Predictions of a model fitted to DFT for known or invented materials

When Zr<sub>3</sub>ScBiCl<sub>12</sub> (P3m1, No. 156) (evaluated at temperature T = 300 K) is calculated with ML-r2SCAN, the isotopically pure lattice thermal conductivity is 1.3 W/(m K).
We ran ML-r2SCAN+rVV10 on Cs<sub>2</sub>Li<sub>2</sub>TeSe (P4mm, No. 99) and found that its mean lattice thermal conductivity with one isotope of each element at 300 K by the Boltzmann equation in r2SCAN is 1.4 W/(m K).
We ran ML-r2SCAN+rVV10 on K<sub>2</sub>PdICl<sub>3</sub> (Amm2, No. 38) (evaluated at temperature T = 300 K) and found that its isotopically pure lattice thermal conductivity is 0.7 W/(m K).
We ran ML-r2SCAN+rVV10 on Rb<sub>6</sub>Cd<sub>3</sub>Sn<sub>3</sub>As<sub>2</sub>Se<sub>15</sub> (C2/c, No. 15) (temperature: 300) and found that its mean lattice thermal conductivity with one isotope of each element at 300 K by the Boltzmann equation in r2SCAN is 0.3 W/(m K).
We ran ML-r2SCAN+rVV10 on C<sub>5</sub>H<sub>13</sub>N<sub>3</sub>O<sub>5</sub> (P2<sub>1</sub>, No. 4) (evaluated at temperature T = 300 K) and found that its isotopically pure lattice thermal conductivity is 1.5 W/(m K).
We ran ML-r2SCAN on Na<sub>2</sub>GaAgTeS<sub>2</sub> (Pccm, No. 49) and found that its mean lattice thermal conductivity with one isotope of each element at 300 K by the Boltzmann equation in r2SCAN is 0.7 W/(m K).
When Sn<sub>3</sub>Te<sub>6</sub>At<sub>2</sub>Pb<sub>4</sub> (C2, No. 5) (evaluated at temperature T = 300 K) is calculated with ML-r2SCAN, the isotopically pure lattice thermal conductivity is 0.5 W/(m K).
We ran ML-r2SCAN on Be9Sc2N8 (P-1) (at 300 K) and found that its isotopically pure lattice thermal conductivity is 11 W/(m K).
When KZnHgBr<sub>5</sub> (P2<sub>1</sub>/m, No. 11) (temperature: 300) is calculated with ML-r2SCAN+rVV10, the mean lattice thermal conductivity with one isotope of each element at 300 K by the Boltzmann equation in r2SCAN is 0.28 W/(m K).
When RbCuGeSe<sub>3</sub> (P222<sub>1</sub>, No. 17) is calculated with ML-r2SCAN, the mean lattice thermal conductivity with one isotope of each element at 300 K by the Boltzmann equation in r2SCAN is 0.9 W/(m K).
When CdBeSeS (R3m) is calculated with ML-r2SCAN+rVV10, the mean lattice thermal conductivity with one isotope of each element at 300 K by the Boltzmann equation in r2SCAN is 12 W/(m K).
When Zn<sub>6</sub>Cu<sub>3</sub>TeSe<sub>2</sub>O<sub>18</sub> (P-1, No. 2) (temperature: 300) is calculated with ML-r2SCAN, the mean lattice thermal conductivity with one isotope of each element at 300 K by the Boltzmann equation in r2SCAN is 4 W/(m K).
When ZnTeO3 (Pnma) is calculated with ML-r2SCAN, the mean lattice thermal conductivity with one isotope of each element at 300 K by the Boltzmann equation in r2SCAN is 1.7 W/(m K).
When Pb<sub>5</sub>PdHf<sub>4</sub>O<sub>15</sub> (Cmm2, No. 35) (evaluated at temperature T = 300 K) is calculated with ML-r2SCAN, the isotopically pure lattice thermal conductivity is 1.3 W/(m K).
When Cs<sub>2</sub>Sr<sub>2</sub>Be<sub>8</sub>PbO<sub>12</sub> (Immm, No. 71) (temperature: 300) is calculated with ML-r2SCAN, the mean lattice thermal conductivity with one isotope of each element at 300 K by the Boltzmann equation in r2SCAN is 2.5 W/(m K).
We ran ML-r2SCAN on RbBaB<sub>3</sub>O<sub>6</sub> (P6<sub>3</sub>22, No. 182) (temperature: 300) and found that its mean lattice thermal conductivity with one isotope of each element at 300 K by the Boltzmann equation in r2SCAN is 1.3 W/(m K).